Machine-learning estimates, not calculations

Q: What does surrogate r2SCAN+rVV10 give for RbYS2(10-14) (R-3m)/Ag5SbS4(010) (Cmc2_1)?
A: The work of separation W_sep is 0.7 J/m2.

Q: What does surrogate r2SCAN+rVV10 give for TiAl(101) (P4/mmm)/Cr(100) (Im-3m)?
A: The work of separation W_sep is 3.08 J/m2.